Estimates, from a fitted model

For each compound: ML-estimated elastic constant C44 [GPa]; ML-estimated thermal expansion coefficient [×10⁻⁶ K⁻¹]; ML-estimated Debye temperature [kelvin]; ML-estimated fusion temperature [K]
BaLa2Bi2O7 (barium lanthanum bismuth oxide), 36.4 13.7 284 1571
cubic KCo5O8 (potassium cobalt oxide) (P4332), 53 12.9 442 1619
Ba2VFeO6 (barium vanadium iron oxide), 50 8.7 383 1686
F2, 1.66 44.1 157 78.0
Pr3HgGe12Rh18, 79 10.9 344 1782
Sr2Mn2.76Fe0.24As2O2, 43.3 14.9 266 1590
Pr0.85Nd0.15 intermetallic, 15.0 11.8 150 1134
HfGe2Pd2C, 43.2 9.2 272 1426
trigonal Sr0.97Mn0.03O2H2 (P-3m1), 13.6 14.7 335 977
KC3 (potassium carbide), 4.74 25.8 282 1054
Mo3Sb6.5Te0.5, 68 10.9 285 1474
Co0.2Cr0.8Si2 (cobalt chromium silicide), 132 11.8 740 1524
O7Tb2Te2, 38.6 11.0 319 1595
Zr0.94Sc0.06 intermetallic, 32.9 6.9 275 1762
Rb2ScCd2F9 (rubidium scandium cadmium fluoride), 16.6 16.4 277 1162
SrH2SiSe4, 15.6 18.3 216 884